{"compound": "Sc₈AsTe₄S₃", "space_group": "R3̄m", "method": "ML-DFT (r2SCAN)", "absorption of a small sphere in water (700 to 1350 nm) [μm²/μm³]": 10.0}
{"compound": "Ca₃Cu₆Sn₅", "space_group": "Immm", "method": "ML-DFT (r2SCAN)", "interband ε2 (1.25 eV)": 23.2}
{"compound": "Cs₂Na₂ThSe₄", "space_group": "C2/m", "method": "ML-r2SCAN+rVV10", "estimated least direct gap slope with log volume [eV]": 1.10}
{"compound": "Zn3CoO4", "space_group": "Pmc21", "method": "ML-r2SCAN+U", "magnetisation [T]": 0.000}